- junction between Zn$_x$Cd$_{1-x}$Se (x = 0.375) and Cd$_{0.9375}$Mg$_{0.0625}$S$_{0.3125}$Se$_{0.5625}$Te$_{0.125}$, strained to InP (001): ML-HSE06 + spin-orbit coupling (remark: this method failed a lab check) valence band offset ΔE$_v$ (positive if lower in Cd$_{0.9375}$Mg$_{0.0625}$S$_{0.3125}$Se$_{0.5625}$Te$_{0.125}$) -0.13 eV
- Sc4InS2 [Cmcm]: ML-hybrid DFT (HSE06) estimated bandgap energy 0.00 eV
- ZrCo5Rh4 [P4/m]: ML-DFT (r2SCAN) bulk modulus K 200 GPa
- melt-quenched amorphous Sn$_{0.58}$Ge$_{0.27}$In$_{0.15}$O$_{1.93}$: ML-DFT (r2SCAN) (remark: a learned potential made the glass) dielectric constant κ (static) 13.3
- tetragonal Nd$_5$Pd$_2$Tl [#140], (102) surface plane: ML-DFT (r2SCAN) surface energy γ 0.94 J/m^2
- orthorhombic Si$_2$Bi$_2$PdRh [#25], (100) surface plane: ML-RPBE Cl adsorption energy (RPBE) -0.78 eV
- BiScTe3 [R3m], at 300 K: ML-r2SCAN+rVV10 lattice thermal conductivity κ$_{pure}$ of isotopically pure material 2.41 W/(m K)
- melt-quenched amorphous Zn$_{0.55}$Hf$_{0.19}$Ba$_{0.15}$In$_{0.11}$O$_{1.25}$: ML-r2SCAN+rVV10 (remark: a learned potential made the glass) formation energy -2.34 eV/atom
- cubic ZnCu$_2$ [#227], neutral copper vacancy (V$_{Cu}$), copper chemical potential at its upper limit: ML-DFT (r2SCAN) defect formation energy 0.86 eV
- junction between LaAlO$_3$ and NaTa$_x$Nb$_{1-x}$O$_3$ (x = 0.75), strained to NaTa$_{0.75}$Nb$_{0.25}$O$_3$ (001): an ML model of a dielectric-dependent hybrid + spin-orbit coupling (remark: this method failed a lab check) valence band offset ΔE$_v$ (positive if lower in NaTa$_{0.75}$Nb$_{0.25}$O$_3$) 0.24 eV
- monoclinic Na$_2$ThSe$_3$ [#12]: ML-r2SCAN+rVV10 conduction-band effective mass 0.86 m_0
- cubic Ba$_3$LaP$_3$ [#198], (110) surface plane, from the bulk band edges: ML-r2SCAN+rVV10 VBM depth below vacuum 3.11 eV